crystal  theory  remark  electron barrier [eV]
LaSi/GaAs (100) interface  ML-r2SCAN with HSE06 band edges  this method failed a lab check  0.32
Ni₂P/O-terminated diamond (110) interface  ML-r2SCAN with HSE06 band edges  this method failed a lab check  3.62
RhTe/AlN (101̄0) interface  ML-r2SCAN with HSE06 band edges  this method failed a lab check  3.13
V2B3 on InAlAs2(001)  ML-r2SCAN with HSE06 band edges  this method failed a lab check  0.57
CoAl/Si (111) interface, with Ca segregation  ML-r2SCAN with HSE06 band edges  this method failed a lab check  0.38
Au3Cu on β-Ga2O3(001)  ML-r2SCAN with HSE06 band edges  this method failed a lab check  1.44
HfNi₂Ga/H-terminated diamond (110) interface  ML-r2SCAN with HSE06 band edges  this method failed a lab check  4.91
FeZn₁₃/diamond (110) interface  ML-r2SCAN with HSE06 band edges  this method failed a lab check  4.24
ScNiSi/AlGaN₂ (0001̄) interface  ML-r2SCAN with HSE06 band edges  this method failed a lab check  1.86
Ti₅Si₃/GaN (0001) interface  ML-r2SCAN with HSE06 band edges  this method failed a lab check  0.25
LuSi/ZnO (0001̄) interface  ML-r2SCAN with HSE06 band edges  this method failed a lab check  -0.10
MoNi3 on GaN(10-10)  ML-r2SCAN with HSE06 band edges  this method failed a lab check  1.06
Y₅Si₃/AlGaN₂ (0001) interface  ML-r2SCAN with HSE06 band edges  this method failed a lab check  0.71
Ru₂P/GaN (0001) interface  ML-r2SCAN with HSE06 band edges  this method failed a lab check  0.92
LaRh3 on Ge(111)  ML-r2SCAN with HSE06 band edges  this method failed a lab check  0.60
ScRh/Si (111) interface  ML-r2SCAN with HSE06 band edges  this method failed a lab check  0.31
Mo2B on GaAs(001)  ML-r2SCAN with HSE06 band edges  this method failed a lab check  0.63
LaZn4 on AlN(0001)  ML-r2SCAN with HSE06 band edges  this method failed a lab check  2.21
AuGa/N-terminated diamond (100) interface  ML-r2SCAN with HSE06 band edges  this method failed a lab check  3.33
YSe/β-Ga₂O₃ (010) interface  ML-r2SCAN with HSE06 band edges  this method failed a lab check  0.21
PdCu₃/6H-SiC (0001) interface  ML-r2SCAN with HSE06 band edges  this method failed a lab check  1.41
TiN on Si(110), with segregated Al  ML-r2SCAN with HSE06 band edges  this method failed a lab check  0.52
NbSn₂/AlN (0001) interface  ML-r2SCAN with HSE06 band edges  this method failed a lab check  1.85
LaCu2 on AlGaSb2(001)  ML-r2SCAN with HSE06 band edges  this method failed a lab check  0.13